1. a-La0.5Ti0.5O1.5N0.17/4H-SiC interface: ML-r2SCAN with hybrid band edges (remark: a learned potential made the glass; this method failed a lab check) conduction-band offset ΔE_c (La0.5Ti0.5O1.5N0.17 relative to 4H-SiC) -0.1 eV
2. a-Er2Ge2O7/1L MoSe2 interface: ML-r2SCAN with hybrid band edges (remark: a learned potential made the glass; this method failed a lab check; 4f levels left out) conduction-band offset ΔE_c (Er2Ge2O7 relative to MoSe2) 1.4 eV
3. a-Sr0.8Si0.2O1.2/Ge interface: ML-r2SCAN with hybrid band edges (remark: a learned potential made the glass; this method failed a lab check) conduction-band offset ΔE_c (Sr0.8Si0.2O1.2 relative to Ge) 2.4 eV
4. a-P0.7Y0.3O2.2/1L MoS2 interface: ML-r2SCAN with hybrid band edges (remark: a learned potential made the glass; this method failed a lab check) conduction-band offset ΔE_c (P0.7Y0.3O2.2 relative to MoS2) 3.3 eV
5. a-Dy0.7Lu0.3O1.5/GaN interface: ML-r2SCAN with hybrid band edges (remark: a learned potential made the glass; this method failed a lab check; 4f levels left out) conduction-band offset ΔE_c (Dy0.7Lu0.3O1.5 relative to GaN) 1.3 eV
6. a-Ta0.7Al0.3O2.2/GaN interface: ML-r2SCAN with hybrid band edges (remark: a learned potential made the glass; this method failed a lab check) conduction-band offset ΔE_c (Ta0.7Al0.3O2.2 relative to GaN) 1.6 eV
7. a-Dy0.9Al0.1O1.29N0.14/GaSb interface: ML-r2SCAN with hybrid band edges (remark: a learned potential made the glass; this method failed a lab check; 4f levels left out) conduction-band offset ΔE_c (Dy0.9Al0.1O1.29N0.14 relative to GaSb) 2.0 eV
8. a-Zr0.9Ti0.1O2/Ga2AsSb interface: ML-r2SCAN with hybrid band edges (remark: a learned potential made the glass; this method failed a lab check) conduction-band offset ΔE_c (Zr0.9Ti0.1O2 relative to Ga2AsSb) 1.8 eV
9. amorphous Si0.7Nb0.3O1.84N0.2 on GaN: ML-r2SCAN with hybrid band edges (remark: a learned potential made the glass; this method failed a lab check) conduction-band offset ΔE_c (Si0.7Nb0.3O1.84N0.2 relative to GaN) 1.8 eV
10. a-Y0.9Er0.1O1.5/Ge interface: ML-r2SCAN with hybrid band edges (remark: a learned potential made the glass; this method failed a lab check; 4f levels left out) conduction-band offset ΔE_c (Y0.9Er0.1O1.5 relative to Ge) 2.4 eV
11. a-Al0.6Si0.4O1.7/GaN interface: ML-r2SCAN with hybrid band edges (remark: a learned potential made the glass; this method failed a lab check) conduction-band offset ΔE_c (Al0.6Si0.4O1.7 relative to GaN) 3.5 eV
12. a-Sc0.5Y0.5O1.09N0.27/GaN interface: ML-r2SCAN with hybrid band edges (remark: a learned potential made the glass; this method failed a lab check) conduction-band offset ΔE_c (Sc0.5Y0.5O1.09N0.27 relative to GaN) 1.2 eV
13. amorphous Lu0.6Ta0.4O1.9 on monolayer MoSe2: ML-r2SCAN with hybrid band edges (remark: a learned potential made the glass; this method failed a lab check) conduction-band offset ΔE_c (Lu0.6Ta0.4O1.9 relative to MoSe2) 2.0 eV
14. a-Hf0.6Zr0.4O2/InGaSb2 interface: ML-r2SCAN with hybrid band edges, after melting in r2SCAN (remark: this method failed a lab check) conduction-band offset ΔE_c (Hf0.6Zr0.4O2 relative to InGaSb2) 2.7 eV
15. a-Si0.7Sn0.3O2/GaN interface: ML-r2SCAN with hybrid band edges (remark: a learned potential made the glass; this method failed a lab check) conduction-band offset ΔE_c (Si0.7Sn0.3O2 relative to GaN) 1.1 eV
16. a-Nb0.8Mg0.2O2.2/SiGe3 interface: ML-r2SCAN with hybrid band edges (remark: a learned potential made the glass; this method failed a lab check) conduction-band offset ΔE_c (Nb0.8Mg0.2O2.2 relative to SiGe3) 0.9 eV
17. a-Er2Zr2O7/4H-SiC interface: ML-r2SCAN with hybrid band edges (remark: a learned potential made the glass; this method failed a lab check; 4f levels left out) conduction-band offset ΔE_c (Er2Zr2O7 relative to 4H-SiC) 0.3 eV
18. a-La0.6Sc0.4O1.5/Si interface: ML-r2SCAN with hybrid band edges (remark: a learned potential made the glass; this method failed a lab check) conduction-band offset ΔE_c (La0.6Sc0.4O1.5 relative to Si) 1.8 eV
19. a-Hf0.9Zr0.1O2/Si3Ge interface: ML-r2SCAN with hybrid band edges (remark: a learned potential made the glass; this method failed a lab check) conduction-band offset ΔE_c (Hf0.9Zr0.1O2 relative to Si3Ge) 1.8 eV
20. a-Y0.7P0.3O1.8/1L WS2 interface: ML-r2SCAN with hybrid band edges (remark: a learned potential made the glass; this method failed a lab check) conduction-band offset ΔE_c (Y0.7P0.3O1.8 relative to WS2) 3.1 eV
21. a-Hf0.9Sr0.1O1.9/Ge7Sn interface: ML-r2SCAN with hybrid band edges (remark: a learned potential made the glass; this method failed a lab check) conduction-band offset ΔE_c (Hf0.9Sr0.1O1.9 relative to Ge7Sn) 3.2 eV
22. a-Dy2O3/4H-SiC interface: ML-r2SCAN with hybrid band edges (remark: a learned potential made the glass; this method failed a lab check; 4f levels left out) conduction-band offset ΔE_c (Dy2O3 relative to 4H-SiC) -0.3 eV
23. amorphous BaO on monolayer WSe2: ML-r2SCAN with hybrid band edges (remark: a learned potential made the glass; this method failed a lab check) conduction-band offset ΔE_c (BaO relative to WSe2) 2.1 eV
24. a-Ti0.7Hf0.3O1.71N0.19/Ge interface: ML-r2SCAN with hybrid band edges (remark: a learned potential made the glass; this method failed a lab check) conduction-band offset ΔE_c (Ti0.7Hf0.3O1.71N0.19 relative to Ge) 1.2 eV